Properties predicted by machine learning (not calculations):

Compound; Symmetry; Case; Functional; Remark; Result
La2PtAl6Sb4; R-3m; -; ML-r²SCAN; -; reflectance at a wavelength of 633 nm 43.1 %
Mg2Zn2Al; P4/mbm; -; ML-r²SCAN; -; cohesive energy of the solid 2.02 eV per atom
AgIn5Te8; P-42m; -; ML-r2SCAN+rVV10 and r2SCAN; -; piezoelectric voltage constant g_33 maximized over crystal orientation 40 mV m/N
Hf6AlAs2; P-62m; -; ML-r²SCAN; -; imaginary dielectric function ε_2 (interband only) at 5 eV 9.6
Immm RbO(001) on P-4m2 AlInAs2(100) [zincblende (110)]; -; -; ML-r2SCAN+rVV10; -; interface dipole potential step ΔV -2.80 eV
melt-quenched amorphous Si0.41Al0.36Hf0.23O0.799N0.681; -; -; ML-r2SCAN with HSE06's shift; "a learned potential made the glass; this method failed a lab check"; RI at 633 nm 1.971
Li2PdSi; P4_2/mmc; -; ML-r²SCAN; -; product of resistivity and electron mean free path along the least favourable axis 15.0 ×10⁻¹⁶ Ω m²
CaLaPtNbO6; Pc; -; ML-r2SCAN+U shifted to the HSE06 gap; -; reciprocal dispersive power 14.9
LaBaGe; P-3; -; ML-r²SCAN; -; imaginary dielectric function ε_2 (interband only) at 1.25 eV 16.2
H37C24BrO8; C2; T/K = 300; ML-r2SCAN+rVV10; -; 50% quantile of the κ_L-weighted phonon frequency distribution 38.6 1/cm
CuPtSe4; Cmc21; -; ML-r2SCAN+rVV10; -; DFT+SOC formation energy -0.23 eV per atom
Cs3SReO8; R3m; -; ML-r²SCAN; -; m* of holes parallel to the (001) plane 29.2 m_0
K5Gd10Cu3Ag2Se12O8; C2/m; T/K = 300; ML-r²SCAN; -; four-phonon share of heat-carrying phonon scattering in per cent 15.7
Ba3Pd7Au2; R-3m; -; ML-r²SCAN; -; stiffness matrix element C13 67 GPa
Ba7Ti8Ga14Pb2O3; Cmmm; -; ML-r2SCAN+U; -; volumetric mass density 6.11 g/cm³
KNaCaCe2S6; R-3m; -; ML-r2SCAN+rVV10; -; energy separation to the next conduction band 0.02 eV
Mg4Zn6Cd3Cu2S15; C2/c; -; ML-r²SCAN; -; energy separation to the next conduction band 0.31 eV
PbCdBr2Cl; P2_1/m; -; ML-r2SCAN+U+rVV10 shifted to the HSE06 gap; -; lowest photon energy with direct absorption coefficient α_dir ≥ 1 μm⁻¹ 3.73 eV
La4NSe3Cl3; P6_3mc; -; ML-r²SCAN; -; frequency of the highest polar LO mode 475 1/cm
CaZn4O5; P3m1; -; ML-HSE06; -; optical anisotropy Δn 0.016
Al-ended V2AlC(0001)/Al(111) interface; -; -; ML-r2SCAN+rVV10; this method failed a lab check; interfacial work of adhesion (bounded above by 2γ of the metal) 2.07 J m-2
Au2RuZn10; Pbam; -; ML-r²SCAN; -; largest principal plasma frequency 5.52 eV
Ba4ZnGaAg2Sn4Au; Cmc21; -; ML-r²SCAN; -; unscreened free-electron (Drude) plasma energy 2.20 eV
CaAu10Ga2; Fmmm; -; ML-r²SCAN; -; volume-normalised absorption cross-section of a small spherical particle in water over 400–700 nm 21.5 μm²/μm³